Estimates for ideal, clean interfaces

Q: What does ML-predicted r2SCAN+rVV10 give for C2/m Pt3Si(11-1) on Pm-3m PrCd(110)?
A: The work of separation is 3.3 J/m².

Task: estimate the ML-predicted r2SCAN+rVV10 result for Cu(001) on Nb-ended NbB2(0001) (aluminium diboride structure) (remark: this method has passed no lab check, and failed one on pairs that react).
Answer: work of separation 4.5 J/m²

Task: estimate the ML-predicted r2SCAN+rVV10 result for Fd-3m C(100) on Pm-3m KTaO3(100).
Answer: work of separation 1 J/m²

Task: estimate the ML-predicted r2SCAN+rVV10 result for a La(111) coating on YTaO4(010) (remark: this method failed a lab check: a work of adhesion's change between two substrates).
Answer: work of separation 1.2 J/m²

Q: What does ML-predicted r2SCAN+rVV10 give for cubic NdMg2(111) deposited on hexagonal VB2(10-11)?
A: The work of separation is 2.8 J/m².

Q: What does ML-predicted r2SCAN+rVV10 give for P63/mmc Mo2GaC(0001) on Pm-3m PdCu3(100)?
A: The work of separation is 4.5 J/m².

Task: estimate the ML-predicted r2SCAN+rVV10 result for orthorhombic TiGe2(010) deposited on cubic Li(110).
Answer: work of separation 1.6 J/m²

Q: What does ML-predicted r2SCAN+rVV10 give for tetragonal MnIr(101) deposited on rhombohedral B6O(0001) (remark: this method failed a lab check: work of separation)?
A: The work of separation is 3.8 J/m².